Estimates for ideal, clean interfaces

Crystal & Method & Remark & Ideal work of separation (W$_{sep}$) [J/m²] \\
\hline
Zr$_2$Se(110) on a Hf$_2$Te(100) substrate & ML-predicted r2SCAN+rVV10 & - & 2.16 \\
Pt(111) on a ZrSe$_2$(0001) substrate & ML-predicted r2SCAN+rVV10 & this method failed a lab check: work of separation & 1.11 \\
TmTl(100) on an YPd$_3$(100) substrate & ML-predicted r2SCAN+rVV10 & - & 3.69 \\
Nb$_3$Se$_4$(10-10) on a CuGaSe$_2$(101) substrate & ML-predicted r2SCAN+rVV10 & this method failed a lab check: work of separation & 0.92 \\